ML estimates for possibly hypothetical materials (not calculations).

MnPdMoNi$_6$ (P4$_2$nm) was studied in ML-r2SCAN+U, where its vibrational free energy at 100 K equals 33 meV atom⁻¹.
Y6Tl2Zn3S13 (Cc) was studied in ML-r²SCAN, where its vibrational free energy at 100 K equals 28 meV atom⁻¹.
Within ML-r2SCAN+rVV10, Y$_4$AgLaSe$_8$ (R-3) is found to have a vibrational free energy at 100 K of 16 meV atom⁻¹.
Within ML-r²SCAN, CsEr2Ag3S5 (Cmcm) is found to have a vibrational free energy at 100 K of 20 meV atom⁻¹.
NdScSe$_3$ (Pnma) was studied in ML-r2SCAN+rVV10, where its vibrational free energy at 100 K equals 22 meV atom⁻¹.
Within ML-r2SCAN+rVV10, CuAlPo$_4$Te$_8$ (F-43m) is found to have a vibrational free energy at 100 K of 8 meV atom⁻¹.
Within ML-r²SCAN, BaMgAsF (P4/nmm) is found to have a vibrational free energy at 100 K of 28 meV atom⁻¹.
Within ML-r2SCAN+U, ZnIrCrO$_4$ (Imma) is found to have a vibrational free energy at 100 K of 70 meV atom⁻¹.
Within ML-r²SCAN, Ag$_2$ZnSiTe$_2$S$_2$ (Fmm2) is found to have a vibrational free energy at 100 K of 23 meV atom⁻¹.
Within ML-r²SCAN, Pr$_3$Ge$_2$O$_7$F$_3$ (P2$_1$) is found to have a vibrational free energy at 100 K of 59 meV atom⁻¹.
C$_{30}$H$_{22}$Fe$_2$N$_4$O$_4$ (P-1) was studied in ML-r2SCAN+rVV10, where its vibrational free energy at 100 K equals 203 meV atom⁻¹.
Ca$_4$NiO$_6$ (R-3c) was studied in ML-r2SCAN+U, where its vibrational free energy at 100 K equals 61 meV atom⁻¹.
AsON (C2/m) was studied in ML-r²SCAN, where its vibrational free energy at 100 K equals 81 meV atom⁻¹.
CaMgPb6W8O32 (P2/c) was studied in ML-r²SCAN, where its vibrational free energy at 100 K equals 62 meV atom⁻¹.
Within ML-r2SCAN+rVV10, Al2GaAs3 (I-4m2) is found to have a vibrational free energy at 100 K of 38 meV atom⁻¹.
Mg$_2$Ga$_2$O$_5$ (Ima2) was studied in ML-r²SCAN, where its vibrational free energy at 100 K equals 72 meV atom⁻¹.